# Estimates from a network trained on simulations for possibly hypothetical materials (not first-principles results)

interface of Ca<sub>0.5</sub>Pb<sub>0.5</sub>HfO<sub>3</sub> with Ba<sub>0.5</sub>Ca<sub>0.5</sub>ZrO<sub>3</sub>, coherently strained to (001)-oriented YScO<sub>3</sub> / an ML model of a dielectric-dependent hybrid+SOC (remark: this method failed a lab check) / VBO (Ca<sub>0.5</sub>Pb<sub>0.5</sub>HfO<sub>3</sub> relative to Ba<sub>0.5</sub>Ca<sub>0.5</sub>ZrO<sub>3</sub>) 1.6 eV